Wherever a method is named below, the value is a machine-learned estimate of what it would give, not a calculation or measurement. Some random noise has been added.

ML-estimated r²SCAN predicts the work of separation for the W(110)/X2 oxyorthosilicate-structured Y2SiO5(-111) stack with 7.9e14 Al atoms per square centimetre between the layers (remark: not checked against measurements) to be 1.6 J m-2.
Next is B-type pentoxide-structured Nb2O5(111) coated with Os(0001), with a sheet density of 7.9e14 Cl atoms per cm² at the boundary (remark: not checked against measurements), where ML-estimated r²SCAN puts the relaxed separation work (lower of the values for leaving the impurity on the film or on the substrate) at 0.05 J m-2.
The complex binding energy (energy released on pairing) for neutral defects for Ru on In's site next to Te on As's site in CuAu-I ordered InGaAs2 (P-4m2, an ordered alloy), according to ML-estimated HSE, is 0.1 eV.
[ML-estimated r²SCAN] The work of separation (relaxed, with the impurity staying on whichever surface gives the lower energy) for Ag(111) on rutile-structured RuO2(110) with 9.4 atoms of B per square nanometre trapped beneath the film (remark: not checked against measurements) is 0.4 J m-2.
Modelling interstitial Ag trapped by the dopant-decorated vacancy C3V in diamond-cubic Ge (Fd-3m, #227) with ML-estimated HSE, one finds that the attachment energy (one extra neutral interstitial joining a neutral cluster, positive if bound) is 4.32 eV.
This section concerns Bi(0001) on monoclinic tungsten trioxide-structured WO3(001) with 5.5 atoms of C per square nanometre between them (remark: this method failed a lab check: a work of adhesion's change between two substrates), whose work of adhesion (energy per area to part the interface into relaxed surfaces, leaving the impurity where the energy is lower) in ML-estimated r2SCAN+rVV10 is 0.3 J m-2.
For a pair of adjacent defects in single-layer WS2 comprising the Hf adatom and one Se atom in place of a host S atom, ML-estimated HSE gives the neutral complex binding energy as -0.5 eV.
Using ML-estimated r2SCAN+rVV10, we find that the separation energy per unit area (after relaxation, impurity kept on the side that minimizes the energy) for Au(111) on K-terminated cubic perovskite-structured KMgF3(001) with Cl at 3/4 monolayer coverage where the two meet (remark: this method failed a lab check: a work of adhesion's change between two substrates) is 0.26 J m-2.
For Zn(0001)/TiO2(110) (rutile type) with Cl at a dose of 1.0e15 cm^-2 between film and substrate (remark: not checked against measurements), we find the ML-estimated r²SCAN relaxed work of adhesion to be 0.63 J m-2.
For a single Mn atom replacing W next to Au at a site normally held by W in single-layer WSe2, the pair binding energy (neutral charge states, negative if unbound) expected from ML-estimated HSE is 0.9 eV.
Within ML-estimated r²SCAN, the dopant segregation energy (best interface site relative to the semiconductor interior, negative if the interface is preferred) for the W/Ge(111) heterointerface hosting interstitial N (remark: an idealized interface) comes to about -2.1 eV.
The predicted work of separation (relaxed, with the impurity staying on whichever surface gives the lower energy) for ruthenium diboride-structured RuB2(110) coated with Sn(100), with F at 0.83 monolayer coverage at the boundary (remark: not checked against measurements), using ML-estimated r²SCAN, is 0.2 J m-2.
